compound	space group	method	remark	result
Zr3Ba4O10	Pnma	ML-r2SCAN meta-GGA	without LO-TO splitting	ω_max(Γ) 771 1/cm
largely disordered CdZr/a-ZrO2 gate stack, interfacial oxygen 7 nm⁻²	-	ML-r2SCAN meta-GGA	a learned potential made the glass; this method failed a lab check	effective gate work function φm,eff 3.63 eV
As2IrSe2(100)	C2/m	an ML model of the study of adsorption in HSE06 (starting from r2SCAN+rVV10's structures)	-	energy of adsorption of CO from the Heyd–Scuseria–Ernzerhof (HSE06) functional -0.60 eV
W3Ir3CoIn2Mn3	Pmmm	ML-r2SCAN meta-GGA	-	formation energy per atom -0.09 eV atom⁻¹